Values estimated by a neural network for real and hypothetical materials (not calculations).

We ran ML-r2SCAN and r2SCAN+rVV10 on HgZn3Se4 (P-43m) and found that its high-frequency dielectric constant is 7.4. We ran ML-HSE06 on rubidium hexafluorobismuthate (R-3) and found that its high-frequency dielectric constant is 2.1. When Li3MnTeO6 (C2) is calculated with ML-r2SCAN+U and HSE06, the high-frequency dielectric constant is 3.6. We ran ML-HSE06 on AgSbS2 (Pnma) and found that its high-frequency dielectric constant is 9. When LaBiO2Se (P21/m) is calculated with ML-HSE06, the high-frequency dielectric constant is 6.2. When Mg2ThTe4 (Pnma) is calculated with ML-r2SCAN and r2SCAN+rVV10, the high-frequency dielectric constant is 9. We ran ML-r2SCAN+U and HSE06 on NiCrF5 (C2/c) and found that its high-frequency dielectric constant is 2.4. When KVOF4 (P21/c) is calculated with ML-r2SCAN, the high-frequency dielectric constant is 2.3. When barium disulfide (C2/m) is calculated with ML-r2SCAN, the high-frequency dielectric constant is 4.6. When ThRhP (F-43m) is calculated with ML-r2SCAN, the electronic contribution to the dielectric constant from r2SCAN is 19. When Y3GaO6 (Cmc21) is calculated with ML-HSE06, the high-frequency dielectric constant is 3.7. We ran ML-r2SCANh on MgHfN2 (R-3m) and found that its high-frequency dielectric constant is 6.7. We ran ML-r2SCAN on Ge3Te2Mo3S10 (Cm) and found that its electronic contribution to the dielectric constant from r2SCAN is 10. We ran ML-HSE06 on SnGe2As6O15 (C2/c) and found that its high-frequency dielectric constant is 3.2. When Zr2HfGeO8 (I-42m) is calculated with ML-r2SCAN, the electronic contribution to the dielectric constant from r2SCAN is 4.8. We ran ML-r2SCAN+U and PBEsol+U on Cu2MgMn3O8 (P4332) and found that its high-frequency dielectric constant is 15.